# Surrogate-model predictions (not first-principles results)

Q: What does ML-r²SCAN give for the ZnSi/HfO$_{2}$ interface, with 7 O/nm² at the interface (remark: a learned potential made the glass)?
A: The unrelaxed work of separation is 3.31 J m⁻².

Q: What does ML-r²SCAN give for the Hf$_{3}$V/HfO$_{2}$ interface (remark: a learned potential made the glass)?
A: The unrelaxed work of separation is 4.06 J m⁻².

Q: What does ML-r²SCAN give for the crystalline Ru$_{3}$Y/HfO$_{2}$ interface, with 4.5 O/nm² at the interface (remark: a learned potential made the glass)?
A: The unrelaxed work of separation is 3.56 J m⁻².

Q: What does ML-r²SCAN give for the crystalline AlTc/ZrO$_{2}$ interface (remark: a learned potential made the glass)?
A: The unrelaxed work of separation is 2.59 J m⁻².

Q: What does ML-r²SCAN give for Au3Ti on amorphous HfO2 (remark: a learned potential made the glass)?
A: The unrelaxed work of separation is 2.16 J m⁻².

Task: estimate the ML-r²SCAN result for the crystalline Hf$_{3}$TiC$_{4}$/HfO$_{2}$ interface (remark: a learned potential made the glass).
Answer: unrelaxed work of separation 1.95 J m⁻²

Q: What does ML-r²SCAN give for the Ta$_{3}$Pt/ZrO$_{2}$ interface (remark: a learned potential made the glass)?
A: The unrelaxed work of separation is 3.63 J m⁻².

Q: What does ML-r²SCAN give for InTc on amorphous Al2O3 (remark: a learned potential made the glass)?
A: The unrelaxed work of separation is 0.45 J m⁻².

Q: What does ML-r²SCAN give for the HfMo/HfO$_{2}$ interface, with 7 O/nm² at the interface (remark: a learned potential made the glass)?
A: The unrelaxed work of separation is 3.64 J m⁻².

Q: What does ML-r²SCAN give for the largely disordered AuLa/HfO$_{2}$ interface (remark: a learned potential made the glass)?
A: The unrelaxed work of separation is 3.26 J m⁻².

Task: estimate the ML-r²SCAN result for Pb3W on amorphous HfO2 (remark: a learned potential made the glass).
Answer: unrelaxed work of separation 0.30 J m⁻²

Task: estimate the ML-r²SCAN result for the largely disordered PtZr/Al$_{2}$O$_{3}$ interface, with 2 O/nm² at the interface (remark: a learned potential made the glass).
Answer: unrelaxed work of separation 3.57 J m⁻²

Task: estimate the ML-r²SCAN result for crystalline Ru3Mg on amorphous HfO2 (remark: a learned potential made the glass).
Answer: unrelaxed work of separation 2.55 J m⁻²

Q: What does ML-r²SCAN give for the crystalline AlRu/Al$_{2}$O$_{3}$ interface, with 2 O/nm² at the interface (remark: a learned potential made the glass)?
A: The unrelaxed work of separation is 2.19 J m⁻².

Task: estimate the ML-r²SCAN result for Lu3Pd on amorphous SiO2 (remark: a learned potential made the glass).
Answer: unrelaxed work of separation 3.17 J m⁻²

Task: estimate the ML-r²SCAN result for the AuLa/ZrO$_{2}$ interface (remark: a learned potential made the glass).
Answer: unrelaxed work of separation 3.18 J m⁻²

Task: estimate the ML-r²SCAN result for largely disordered LuW on amorphous HfSiO4 (remark: a learned potential made the glass).
Answer: unrelaxed work of separation 3.57 J m⁻²

Task: estimate the ML-r²SCAN result for crystalline TaTi on amorphous HfO2 (remark: a learned potential made the glass).
Answer: unrelaxed work of separation 3.89 J m⁻²

Q: What does ML-r²SCAN give for the ReMn/SiO$_{2}$ interface (remark: a learned potential made the glass)?
A: The unrelaxed work of separation is 1.53 J m⁻².

Task: estimate the ML-r²SCAN result for MoTa on amorphous SiO2 (remark: a learned potential made the glass).
Answer: unrelaxed work of separation 2.15 J m⁻²

Task: estimate the ML-r²SCAN result for the W$_{3}$Ge/SiO$_{2}$ interface (remark: a learned potential made the glass).
Answer: unrelaxed work of separation 0.47 J m⁻²

Task: estimate the ML-r²SCAN result for the HfSn/HfO$_{2}$ interface (remark: a learned potential made the glass).
Answer: unrelaxed work of separation 1.85 J m⁻²

Task: estimate the ML-r²SCAN result for crystalline Ir3Ru on amorphous Al2O3 (remark: a learned potential made the glass).
Answer: unrelaxed work of separation 1.28 J m⁻²

Task: estimate the ML-r²SCAN result for the ZnIr/ZrO$_{2}$ interface (remark: a learned potential made the glass).
Answer: unrelaxed work of separation 1.44 J m⁻²

Task: estimate the ML-r²SCAN result for the crystalline Sc/Al$_{2}$O$_{3}$ interface (remark: a learned potential made the glass).
Answer: unrelaxed work of separation 4.69 J m⁻²

Task: estimate the ML-r²SCAN result for largely disordered Tc3Ta on amorphous ZrO2 with 4.5 O/nm² between them (remark: a learned potential made the glass).
Answer: unrelaxed work of separation 3.21 J m⁻²

Task: estimate the ML-r²SCAN result for the Ta$_{3}$Ru/HfO$_{2}$ interface, with 7 O/nm² at the interface (remark: a learned potential made the glass).
Answer: unrelaxed work of separation 3.19 J m⁻²

Task: estimate the ML-r²SCAN result for the largely disordered Mo$_{3}$La/ZrO$_{2}$ interface, with 4.5 O/nm² at the interface (remark: a learned potential made the glass).
Answer: unrelaxed work of separation 3.66 J m⁻²

Task: estimate the ML-r²SCAN result for the crystalline Ti$_{3}$HfN$_{4}$/Al$_{2}$O$_{3}$ interface (remark: a learned potential made the glass).
Answer: unrelaxed work of separation 1.37 J m⁻²

Q: What does ML-r²SCAN give for crystalline Ti3FeN4 on amorphous Al2O3 (remark: a learned potential made the glass)?
A: The unrelaxed work of separation is 1.20 J m⁻².

Task: estimate the ML-r²SCAN result for NbTi on amorphous SiO2 (remark: a learned potential made the glass).
Answer: unrelaxed work of separation 3.03 J m⁻²

Q: What does ML-r²SCAN give for the ScTi/HfO$_{2}$ interface, with 2 O/nm² at the interface (remark: a learned potential made the glass)?
A: The unrelaxed work of separation is 4.28 J m⁻².